Approximate values from a learned model for known or invented materials

ML-r2SCAN meta-GGA run on Ti2Pt16Ga in R3m finished: R at the reflectance dip = 62.2 %
ML-r2SCAN meta-GGA run on Cr2Ir3C in R-3m finished: R at the reflectance dip = 59.3 %
ML-r2SCAN meta-GGA run on PdSi2 in Cmce finished: R at the reflectance dip = 47.3 %
ML-r2SCAN meta-GGA run on La2SrNi2 in P4/mbm finished: R at the reflectance dip = 54.6 %
ML-r2SCAN meta-GGA run on Zr3Sc3AlIn2Pd3 in F-43m finished: R at the reflectance dip = 42.8 %
ML-r2SCAN meta-GGA run on Ta5Ru6Pd in Immm finished: R at the reflectance dip = 54.1 %
ML-r2SCAN meta-GGA run on Ca14Mg2Ag7As8 in Pmm2 finished: R at the reflectance dip = 35.5 %
ML-r2SCAN meta-GGA run on Sr2Zr4In5Sn2Pd in Cm finished: R at the reflectance dip = 46.5 %
ML-r2SCAN meta-GGA run on Sr2Ni3AgAu4 in P-4m2 finished: R at the reflectance dip = 49.7 %
ML-r2SCAN meta-GGA run on CrCu4Pd2Pt6 in Immm finished: R at the reflectance dip = 60.2 %
ML-r2SCAN meta-GGA run on MnFeH2 in P4/mmm finished: R at the reflectance dip = 45.9 %
ML-r2SCAN meta-GGA run on Th2Pa3P5 in Fd-3m finished: R at the reflectance dip = 24.5 %
ML-r2SCAN meta-GGA run on Cu5InP in P4/mmm finished: R at the reflectance dip = 42.7 %
ML-r2SCAN meta-GGA run on Sc4NP3 in Cmmm finished: R at the reflectance dip = 35.9 %
ML-r2SCAN meta-GGA run on Y8C3NSe4 in R-3m finished: R at the reflectance dip = 24.4 %
ML-r2SCAN meta-GGA run on Sc2MgPd4Ag in P4/mmm finished: R at the reflectance dip = 38.6 %